Calculated results with some random noise added

bixbyite In2O3 (Ia-3), Zn on In's site next to interstitial H by approximate HSE06 => binding energy (positive if they attract) (between neutral defects) 2.78 eV
4H-SiC, F interstitial adjacent to Cl on the C site (F$_{i}$–Cl$_{C}$) by approximate HSE06 (remark: at or just beyond a band edge in HSE06) => transition level above valence band (-1/-2) 2.55 eV
α-quartz SiO$_2$, Hf on the Si site adjacent to Ge on the Si site (Hf$_{Si}$–Ge$_{Si}$) by approximate HSE06 => binding energy (positive if they attract) (between neutral defects) -0.41 eV
monoclinic HfZrO$_4$ (Pc), Br hopping between interstitial positions, ordered ferroelectric, charge state +1 by approximate HSE06 => migration barrier (along [0 0 1]) 1.48 eV
cubic ZnTe (F$\bar{4}$3m), V$_{Zn}$-mediated Cd$_{Zn}$ diffusion, zinc-blende, charge state -2 by approximate HSE06 => migration barrier (in all three dimensions) 1.51 eV
wurtzite GaN (P6$_3$mc), Mn on the Ga site adjacent to Mg on the Ga site (Mn$_{Ga}$–Mg$_{Ga}$) by approximate HSE06 => binding energy (positive if they attract) (Fermi level at the valence band's top) 0.96 eV
rhombohedral Al$_2$O$_3$ (R$\bar{3}$c), H hopping between interstitial positions, corundum, charge state -1 by approximate r2SCAN => migration barrier (in all three dimensions) 1.06 eV
orthorhombic HfO$_2$ (Pca2$_1$), O monovacancy adjacent to an O monovacancy (V$_{O}$–V$_{O}$) by approximate HSE06 => transition level above valence band (+2/+1) 3.91 eV